Formula; Space group; System; Method; Remark; Result
glassy Al₀.₇₈Zr₀.₁₉Ta₀.₀₃O₁.₆₂; -; -; ML-DFT (r2SCAN); a learned potential made the glass; static dielectric constant 12
Ga₂₆H₃₈N₆S₂; P1̄, no. 2; -; ML-hybrid DFT (HSE06); -; estimated energy gap 3.0 eV
Sr₂MnWO₆; Fm3̄m, no. 225; -; ML-r2SCAN+U; -; electron band mass 1.9 m_e
In₂Ag₃Sn (101̄1) surface; P3̄m1, no. 164; -; ML-DFT (r2SCAN); -; E_vac − EF 4.2 eV
LiBC2O4F2·2H2O; P21/c; (001) surface, from the bulk band edges; ML-hybrid DFT (HSE06); -; ionization energy 8.5 eV
largely disordered Tl3Re on amorphous HfSiO4 with 7 O/nm² between them; -; -; ML-DFT (r2SCAN); a learned potential made the glass; work per unit area to separate the interface without relaxation 1.5 J/m²
CdBAsS; R3m; Cd and B on each other's sites, charge: 0; ML-DFT (r2SCAN); -; energy cost of swapping two nearby atoms 2.1 eV
La₂Rh₂Sn; Immm, no. 71; -; ML-DFT (r2SCAN); -; ωp 3.4 eV
LaLuZnAg₂Te₅; Pm, no. 6; -; ML-r2SCAN+rVV10; -; Tr(κL)/3 of the isotopically pure material at 300 K (BTE, r2SCAN functional) 0.7 W/m·K
Re₇H₆Br₂As₄Zn; P2₁/c, no. 14; -; ML-r2SCAN+rVV10; -; bulk modulus B0 41 GPa
Sc₂Sn₂Mo₃O₁₆; P1, no. 1; -; ML-DFT (r2SCAN); -; hole effective mass mp* 8 m_e
K2CaO2; I4/mmm; (105) surface, from the bulk band edges; ML-DFT (r2SCAN); -; ionization energy 2.6 eV
Fm-3m TiN(100) on P6/mmm Li3N(10-10); -; -; ML-r2SCAN+rVV10 with HSE06 band edges; this method failed a lab check; electron Schottky barrier 0.0 eV
GaSeS; P21/c; -; ML-HSEsol; -; high-frequency dielectric constant 6.0
fcc Pt(111)/orthorhombic YGe₃(010); -; -; ML-r2SCAN+rVV10; this method failed a lab check; interfacial work of separation 4.4 J/m²
glassy Si₀.₇Sr₀.₂₁La₀.₀₉O₁.₇₅; -; -; ML-DFT (r2SCAN); a learned potential made the glass; estimated band gap including tail states 4.4 eV
Sn₃O₄; Pbam, no. 55; -; ML-DFT (r2SCAN); -; hole effective mass mp* 1.0 m_e
NaCl-type NdSb(100)/tetragonal AlInP₂(112) [zincblende (110)], fit 2; -; -; ML-r2SCAN+rVV10; this method failed a lab check; interfacial work of separation 0.6 J/m²
BaPdHfSe3; Cmcm; -; ML-DFT (r2SCAN); -; hole effective mass mp* 0.5 m_e
I4/mmm Tb2O2Te(101) on P63mc GaN(11-20); -; -; ML-r2SCAN+rVV10; this method failed a lab check; interfacial work of separation 1.2 J/m²
Mg₂C₃; C2/m, no. 12; aluminum interstitial (Alᵢ); an ML model of the study of a defect (r2SCAN, against HSE06's band edges, with one trapped carrier's self-interaction removed); further charges may be stable; E_f(defect) at EF = (EV + EC)/2 for the most favorable chemical potentials 4.0 eV
GeSn (Sn fraction 0.0625)/SiGe (Ge fraction 0.9375) on Si(001); -; -; ML-HSE06 + SOC; this method failed a lab check; Ev(Ge₀.₉₃₇₅Sn₀.₀₆₂₅) - Ev(Si₀.₀₆₂₅Ge₀.₉₃₇₅) 0.2 eV
TiN(001)/SrO-terminated SrTiO₃(001) interface; -; -; ML-r2SCAN+rVV10; this method failed a lab check; interfacial work of separation 0.8 J/m²
LuB2 on GaN(10-10); -; -; ML-r2SCAN with HSE06 band edges; this method failed a lab check; electron Schottky barrier 0.8 eV
orthorhombic TiGe₂(001) contact to rhombohedral InSe(0001); -; -; ML-r2SCAN+rVV10 with HSE06 band edges; this method failed a lab check; electron Schottky barrier -0.2 eV
Y₂Pd₁₂P₇ (213̄1) surface; P6̄, no. 174; -; ML-r2SCAN+rVV10; -; surface energy σ 1.4 J/m²
c-BN(001)–Hf₅Ga₃ interface; -; -; ML-r2SCAN with HSE06 band edges; this method failed a lab check; electron Schottky barrier 3.0 eV
NaTa0.25Nb0.75O3/CaHfO3 on La0.5Y0.5AlO3(001); -; -; an ML model of a dielectric-dependent hybrid + SOC; this method failed a lab check; Ec(CaHfO₃) - Ec(NaTa₀.₂₅Nb₀.₇₅O₃) 3.0 eV
CuAsO₂ (111) surface; Pbcm, no. 57; from the bulk band edges; ML-hybrid DFT (HSE06); -; ionization energy 5.6 eV
amorphous As88Ti12 oxide; -; -; an ML model of a learned potential; -; density 3.6 g cm⁻³
c-BN(110)–ErPt₂ interface; -; -; ML-DFT (r2SCAN); -; interface energy E_int 3.4 J/m²
tetragonal MoSi₂(001) contact to tetragonal AcOBr(001); -; -; ML-r2SCAN+rVV10 with HSE06 band edges; this method failed a lab check; electron Schottky barrier 2.0 eV